ML estimates (not calculations):

With ML-r2SCAN+rVV10, we obtain for NaBr(110) on Nb2O5(111) (remark: this method failed a lab check) a work of separation W_sep of 0.5 J/m².
With ML-r2SCAN+rVV10, we obtain for Sr2Ta2O7(010) on hexagonal ZnS(10-10) [4H polytype] (remark: this method failed a lab check) a work of separation W_sep of 0.7 J/m².
With ML-r2SCAN+rVV10, we obtain for TaAs(103) on Ca2AsI(10-14) (remark: this method failed a lab check) a work of separation W_sep of 0.8 J/m².
With ML-r2SCAN+rVV10, we obtain for Im-3m V(100) on P-3m1 CaMg2As2(0001) (remark: this method failed a lab check) a work of separation W_sep of 1.8 J/m².
Calculations on Cu3Au(100) on KPrO2(10-14), lattice match 2 with ML-r2SCAN+rVV10 (remark: this method failed a lab check) yield a work of separation W_sep of 1.0 J/m².
With ML-r2SCAN+rVV10, we obtain for Ti2AlN(0001) on GeO2(100) (I-42d) (remark: this method failed a lab check) a work of separation W_sep of 4.8 J/m².
With ML-r2SCAN+rVV10, we obtain for Ca2Sn(001) on Al(111) (remark: this method failed a lab check) a work of separation W_sep of 1.3 J/m².
With ML-r2SCAN+rVV10, we obtain for ZrSe2(0001) on AgCd2GaS4(100) (remark: this method failed a lab check) a work of separation W_sep of 0.2 J/m².
Calculations on RuB2(001) on ZnPdF6(0001) with ML-r2SCAN+rVV10 (remark: this method failed a lab check) yield a work of separation W_sep of 3.4 J/m².
Calculations on Ir2P(111) on K2Pt(110) with ML-r2SCAN+rVV10 (remark: this method failed a lab check) yield a work of separation W_sep of 1.8 J/m².
With ML-r2SCAN+rVV10, we obtain for BiS2(10-1) on orthorhombic SrZrO3(010), lattice match 2 (remark: this method failed a lab check) a work of separation W_sep of 1.0 J/m².
With ML-r2SCAN+rVV10, we obtain for Amm2 BaTiO3(100) on I4/mcm Co2B(101) (remark: this method failed a lab check) a work of separation W_sep of 2.2 J/m².
With ML-r2SCAN+rVV10, we obtain for Ta2C(0001) on CuInO2(11-20) (remark: this method failed a lab check) a work of separation W_sep of 3.7 J/m².
Calculations on InNbO4(010) on AlSb(110) with ML-r2SCAN+rVV10 (remark: this method failed a lab check) yield a work of separation W_sep of 1.0 J/m².
Calculations on F-43m SiC(111)B on Pm-3m SrMg(111) with ML-r2SCAN+rVV10 (remark: this method failed a lab check) yield a work of separation W_sep of 3.1 J/m².
Calculations on MgO(100) on NaCl(100) with ML-r2SCAN+rVV10 (remark: this method failed a lab check) yield a work of separation W_sep of 0.3 J/m².
Calculations on TiO2(112) (I41/amd) on SnSe(010) (Cmcm) with ML-r2SCAN+rVV10 (remark: this method failed a lab check) yield a work of separation W_sep of 0.3 J/m².
With ML-r2SCAN+rVV10, we obtain for BiO2(111) on CaMg2As2(0001) (remark: this method failed a lab check) a work of separation W_sep of 2.2 J/m².
With ML-r2SCAN+rVV10, we obtain for NaH(100) on Sc2O2S(0001), lattice match 2 (remark: this method failed a lab check) a work of separation W_sep of 0.5 J/m².
Calculations on AlAs(110) on InGaAs2(100) [zincblende (110)] with ML-r2SCAN+rVV10 (remark: this method failed a lab check) yield a work of separation W_sep of 1.6 J/m².
Calculations on InGaSb2(100) [zincblende (110)] on Pa(110) with ML-r2SCAN+rVV10 (remark: this method failed a lab check) yield a work of separation W_sep of 1.9 J/m².
With ML-r2SCAN+rVV10, we obtain for Pm-3n Nb3Te(110) on Fd-3m La2Hf2O7(110) (remark: this method failed a lab check) a work of separation W_sep of 1.6 J/m².
With ML-r2SCAN+rVV10, we obtain for Ta(111) on NiB(010) (remark: this method failed a lab check) a work of separation W_sep of 4.2 J/m².
With ML-r2SCAN+rVV10, we obtain for P42/mnm MgH2(110) on Fd-3m ZnRh2O4(100) (remark: this method failed a lab check) a work of separation W_sep of 2.9 J/m².